Formula  Theory  Remark  Result
melt-quenched amorphous Se36Te33Sb31  ML-r²SCAN+D3  a learned potential made the glass  predicted bandgap without tail states 1.02 eV
amorphous As35Sb9Se45Te11  ML-DFT-HSE06  a learned potential made the glass  predicted bandgap without tail states 1.88 eV
amorphous Si64Sr22Ti10Rh4 oxide  ML-DFT-HSE06  a learned potential made the glass  predicted band gap (tail states included) 4.53 eV
melt-quenched amorphous La2O3–SiO2–Y2O3 (43.4 mol% La2O3, 45 mol% SiO2, 11.6 mol% Y2O3)  ML-DFT-HSE06  a learned potential made the glass  predicted band gap (tail states included) 5.36 eV